Estimated by a model fitted to DFT

Crystal	Case	Functional	Remark	Result
monoclinic HfO2	substitutional indium impurity at the hafnium site next to a substitutional beryllium impurity at the hafnium site	ML-estimated HSE06	shallow levels aren't counted	transition level above valence band (0/-1) 1 eV
4H-SiC	iron interstitial next to a substitutional boron impurity at the silicon site	ML-HSE06	shallow levels aren't counted	transition level above valence band (+1/0) 1.31 eV
θ-Al2O3	substitutional silicon impurity at the aluminum site next to a substitutional niobium impurity at the aluminum site	estimated HSE06	shallow levels aren't counted	transition level above valence band (+3/+2) 2.74 eV